All values below are estimates from a machine-learned model of what the named method would give, not calculations or measurements. Some random noise has been added.

We consider a defect pair of hafnium incorporated on the beryllium sublattice and cobalt incorporated on the beryllium sublattice in wurtzite BeO (P6<sub>3</sub>mc, no. 186), for which the surrogate hybrid DFT (HSE06) pair binding energy (> 0 is attractive) for neutral pair from neutral constituents is 1.2 eV.
The predicted capture energy (drop in energy on adding one neutral interstitial to the neutral cluster) for S at an interstitial site added to a dopant-vacancy complex of composition In4V in diamond cubic Si (Fd-3m), using surrogate hybrid DFT (HSE06), is about 3.79 eV.
Checked the surrogate r2SCAN+rVV10 relaxed work of separation (impurity left on the energetically preferred surface) for an overlayer of Cu$_{3}$Au (111) on AlF$_{3}$ (10-10) with F at a dose of 1.3e15 cm^-2 at the buried interface (remark: this method failed a lab check: a work of adhesion's change between two substrates) and got 0.4 J/m^2.
The surrogate DFT (r2SCAN) functional places the energy of segregation (dopant at the optimal interface site minus dopant in the semiconductor) for the Sb-on-Si substitution at the junction of YRh$_{5}$ and Si (110) (remark: an idealized interface) at -1.27 eV.
If you need the association energy for neutral pair from neutral constituents (positive = bound) for a zirconium substitutional on copper next to an interstitial platinum atom (Zr_Cu–Pt_i) in cuprite (copper(I) oxide), surrogate hybrid DFT (HSE06) gives 2.4 eV.
If you need the binding energy (positive if they attract) (between neutral defects) for the vacancy–Mg complex (VO–MgLa) in hexagonal La2O3 (#164), surrogate hybrid DFT (HSE06) gives about 3.5 eV.
The entry for a vacancy of W next to Si on W's site in 2H-WSe2 (P63/mmc) records the surrogate hybrid DFT (HSE06) binding energy Eb for neutral defects (positive if bound) as 0.5 eV.
Surrogate hybrid DFT (HSE06) | a pair made of sodium in an interstitial position and substitutional hafnium on the lanthanum site in rhombohedral LaAlO₃ (R-3c) | binding energy Eb (positive means attraction) for neutral defects | 2.29 eV
Surrogate hybrid DFT (HSE06) | Ru on Ge's site next to Se on Si's site in zinc-blende SiGe (F-43m, an ordered alloy) | pair binding energy for neutral defects (positive if bound) | 1.8 eV
Result for a cluster of two Te and one N substituted next to a vacancy in Ge, surrogate hybrid DFT (HSE06) level, vacancy-dopant cluster binding energy (amount by which the neutral cluster lies below all its isolated neutral parts): 6.50 eV.
Evaluating the relaxed separation work for Al$_{3}$Sc (111) on TiSi (001) with B at a dose of 5.7e14 cm^-2 between them (remark: this method has passed no lab check, and failed one on pairs that react) with surrogate r2SCAN+rVV10 gives 2.8 J/m^2.
The E_bind (neutral defects, positive = bound) that surrogate hybrid DFT (HSE06) assigns to an Ag dopant on a Cd site neighboring a Na interstitial defect in zinc-blende cadmium(II) telluride (F-43m) is 1.6 eV.
Checked the surrogate hybrid DFT (HSE06) Eb for neutral pair from neutral constituents (positive if bound) for Bi substituting for Si neighboring interstitial Sc in zinc blende Si₀.₅Ge₀.₅ (ordered alloy structure) and got 0.3 eV.
The surrogate hybrid DFT (HSE06) value of the binding energy of the complex for neutral pair from neutral constituents (positive means attraction) for a vacancy–calcium defect pair (VZn–CaZn) in zinc selenide is about 0.8 eV.
Using surrogate hybrid DFT (HSE06), we find that the complex binding energy for neutral pair from neutral constituents (isolated defects minus complex) for the Pd$_{\mathrm{i}}$-Bi$_{\mathrm{Ge}}$ associate in zinc-blende Si$_{0.5}$Ge$_{0.5}$ (ordered alloy) is -0.1 eV.
We consider the Ir (001)-on-Y$_{2}$O$_{3}$ (110) interface carrying an amount of H equivalent to 2/3 ML (remark: this method failed a lab check: a work of adhesion's change between two substrates), for which the surrogate r2SCAN+rVV10 work of separation after relaxation is 1.5 J/m^2.
